# Learned estimates of DFT results (not first-principles results)

Formula	Space group	System	Theory	E_f [eV]
Ca5AgGa2	I4/mcm	neutral Ca vacancy, Ca-rich	ML-DFT (r2SCAN)	1.33
Y2ScRh4Al	R-3m	neutral Rh vacancy, Rh-rich	ML-DFT (r2SCAN)	1.70
monoclinic Sc6AuGa3	P21/m	neutral Sc-site vacancy, in the scandium-rich limit	ML-DFT (r2SCAN)	1.28
monoclinic B14WC3N14	Cm	neutral N-site vacancy, in the nitrogen-rich limit	ML-DFT (r2SCAN)	6.40
half-Heusler yttrium platinum bismuthide	-	neutral Y-site vacancy, in the yttrium-rich limit	ML-DFT (r2SCAN)	3.95
orthorhombic Sb2CuGeTe5	Cmc21	neutral Sb-site vacancy, in the antimony-rich limit	ML-DFT (r2SCAN)	0.54
rhombohedral TlGdSeS	R3m	neutral Gd-site vacancy, in the gadolinium-rich limit	ML-r2SCAN+rVV10	7.38
orthorhombic Zr2AlSi	Amm2	neutral Zr-site vacancy, in the zirconium-rich limit	ML-DFT (r2SCAN)	3.85
rhombohedral LiLa3Mg2Au3As6	R3	neutral La-site vacancy, in the lanthanum-rich limit	ML-DFT (r2SCAN)	6.13
orthorhombic La4ON3	Cmmm	neutral O-site vacancy, in the oxygen-rich limit	ML-DFT (r2SCAN)	6.41
Sc6Mn2FeSe4S8	C2/m	neutral Mn vacancy, Mn-rich	ML-DFT (r2SCAN)	1.51
rhombohedral Sr3BiCrO6	R-3c	neutral Bi-site vacancy, in the bismuth-rich limit	ML-r2SCAN+U	2.71
LiSr3FeSb2Se2	P2/m	neutral Se vacancy, Se-rich	ML-r2SCANh	4.97
rhombohedral MgZnTeO	R3m	neutral O-site vacancy, in the oxygen-rich limit	ML-r2SCAN+rVV10	5.28
rhombohedral Rb3Y3PuS8	R-3m	neutral Y-site vacancy, in the yttrium-rich limit	ML-r2SCAN+rVV10	9.60
tetragonal SrNiIn6	P4/mmm	neutral Ni-site vacancy, in the nickel-rich limit	ML-DFT (r2SCAN)	0.74
CaAl2Zn3Au2	Immm	neutral Al vacancy, Al-rich	ML-DFT (r2SCAN)	1.26
Ca3V2O8	P21	neutral O vacancy, O-rich	ML-DFT (r2SCAN)	4.85
tetragonal ordered Hg0.5Zn0.5Te	P-4m2	neutral Te-site vacancy, in the tellurium-rich limit	ML-r2SCAN+D4	1.74
HgAu2GeSeS3	Cm	neutral Se vacancy, Se-rich	ML-DFT (r2SCAN)	1.37
rhombohedral Hf2Te3	R-3	neutral Te-site vacancy, in the tellurium-rich limit	ML-r2SCAN+rVV10	3.78
GaZr2TaO8	P-1	neutral O vacancy, O-rich	ML-DFT (r2SCAN)	5.31
tetragonal Ti2AgN	P4/mmm	neutral N-site vacancy, in the nitrogen-rich limit	ML-DFT (r2SCAN)	4.32
scheelite-type thulium vanadate	-	neutral O-site vacancy, in the oxygen-rich limit	ML-DFT (r2SCAN)	4.96